Machine-learning estimates for real and hypothetical materials.

With ML-r2SCAN, we obtain for tetragonal InCu₂BTe₄ (space group I4̄) an electronic part of the relative permittivity at the r²SCAN level of 11.4.
Calculations on Ba5Si8O21 (space group Cc) with ML-r2SCAN yield a high-frequency dielectric constant of 2.67.
Calculations on triclinic HgSn₃Cd₂Ge₃O₁₅ (space group P1) with ML-r2SCAN yield a high-frequency dielectric constant of 4.03.
With ML-r2SCAN, we obtain for monoclinic Al₂Na₂SiS₆ (space group Cc) an electronic part of the relative permittivity at the r²SCAN level of 3.84.
With ML-HSE06, we obtain for monoclinic sodium gallium antimonide (NaGaSb₂) (space group P2₁/c) a high-frequency dielectric constant of 12.3.
With ML-r2SCAN, we obtain for monoclinic GaTeSe₂ (space group Pm) an electronic part of the relative permittivity at the r²SCAN level of 8.7.
With ML-r2SCAN+U and PBEsol+U, we obtain for CeCdAsO (space group P4/nmm) a high-frequency dielectric constant of 10.8.
Calculations on wurtzite-derived manganese germanium nitride with ML-r2SCAN and HSE06 yield a high-frequency dielectric constant of 5.48.